# Approximate values from a learned model for materials that may not exist (not first-principles results)

## Cu2MgTiSe4 [Pmn2_1, orthorhombic], Cu_Mg–Mg_Cu double antisite, charge: 0
ML-r2SCAN meta-GGA results
formation energy of a close antisite pair: 0.17 eV

## P4/nmm ZrSiS(001) on P41212 TeO2(101)
ML-r2SCAN+rVV10 with HSE06 band edges results
remark: this method failed a lab check
Schottky barrier Φn: 1.44 eV

## Na14W4P4Hf17 [R-3m], (01-15) surface
ML-r2SCAN meta-GGA results
surface formation energy: 0.59 J m⁻²

## BaGaAsS4 [Pnma, orthorhombic], T = 300 K
ML-r2SCAN+rVV10 results
phonon thermal conductivity of the isotopically pure crystal: 1.50 W/(m K)

## ReB2–AlP(110) interface
ML-r2SCAN with HSE06 band edges results
remark: this method failed a lab check
Schottky barrier Φn: 0.52 eV

## V(110) on Pd(100), fit 3
ML-r2SCAN+rVV10 results
remark: this method failed a lab check
ideal work of separation: 5.73 J m⁻²

## bilayer TaCoTe4
ML-r2SCAN+rVV10 results
remark: this method failed a lab check
W_sep: 0.357 J m⁻²

## R-3m TlBiS2(0001) on Pm-3m BaSnO3(100)
ML-r2SCAN+rVV10 with HSE06 band edges results
valence band step from BaSnO3 to TlBiS2: 2.08 eV